Surrogate-model predictions

1. Ni2Ge(100)/K3OI(100): ML-r2SCAN+rVV10 (remark: this method failed a lab check: work of separation) work of separation 1.58 J/m²
2. Ni3N(0001)/Ta5B6(010): ML-r2SCAN+rVV10 work of separation 6.25 J/m²
3. TaIr3(100)/Ru(10-10): ML-r2SCAN+rVV10 work of separation 6.33 J/m²
4. Ti2N(110)/rock-salt NbN(100): ML-r2SCAN+rVV10 work of separation 3.85 J/m²
5. TiSi2(010) (Cmcm)/Cu2SnTe3(010): ML-r2SCAN+rVV10 work of separation 1.42 J/m²
6. A15 W(100)/NaInS2(10-14): ML-r2SCAN+rVV10 (remark: this method failed a lab check: work of separation) work of separation 1.96 J/m²
7. Pm-3m LaSn3(100) on P63/mmc Re(0001): ML-r2SCAN+rVV10 work of separation 2.93 J/m²
8. VIr3(110)/HfGe2(021): ML-r2SCAN+rVV10 work of separation 3.97 J/m²
9. TiGa3(101)/CuAl2(110): ML-r2SCAN+rVV10 work of separation 2.47 J/m²
10. TaRu(110)/Ti3O(0001): ML-r2SCAN+rVV10 work of separation 4.92 J/m²
11. Pa-3 CuS2(100) on Ibam SiS2(010): ML-r2SCAN+rVV10 (remark: this method failed a lab check: work of separation) work of separation 0.33 J/m²
12. TbMg(100)/YPt2(100): ML-r2SCAN+rVV10 work of separation 3.6 J/m²
13. Fe3Al(110)/Mg(0001): ML-r2SCAN+rVV10 work of separation 2.13 J/m²
14. TaSb2(20-1)/hexagonal MoTe2(0001): ML-r2SCAN+rVV10 (remark: this method failed a lab check: work of separation) work of separation 0.37 J/m²
15. Cmc21 WP2(111) on P-3m1 HfSe2(0001): ML-r2SCAN+rVV10 (remark: this method failed a lab check: work of separation) work of separation 0.43 J/m²
16. Cu6Sn5(100)/FeNi3(110): ML-r2SCAN+rVV10 work of separation 3.17 J/m²
17. tetragonal MoO2(100)/NiSi(001): ML-r2SCAN+rVV10 work of separation 1.78 J/m²
18. AcOCl(001)/ZnIn2Se4(100): ML-r2SCAN+rVV10 work of separation 0.38 J/m²
19. ErMg(110)/ZrB12(110): ML-r2SCAN+rVV10 work of separation 4.17 J/m²
20. NdSe(100)/Ti6O(0001): ML-r2SCAN+rVV10 work of separation 2.22 J/m²
21. P-6m2 WN(10-12) on F-43m AlAs(100): ML-r2SCAN+rVV10 (remark: this method failed a lab check: work of separation) work of separation 3.15 J/m²
22. I4/mcm CoSn2(100) on P63/mmc Mg(0001): ML-r2SCAN+rVV10 work of separation 1.52 J/m²
23. Tc(10-10)/tetragonal MoO2(101): ML-r2SCAN+rVV10 work of separation 2.9 J/m²
24. CuAu3(100)/MgAu(100): ML-r2SCAN+rVV10 work of separation 2.72 J/m²